Ca3Mg3Zn7Tc3Sn (C2/c) / ML-DFT-r2SCAN / formation energy per atom -0.17 eV per atom
IrSc2Se6 (C2/m) / ML-DFT-r2SCAN / formation energy per atom -1.08 eV per atom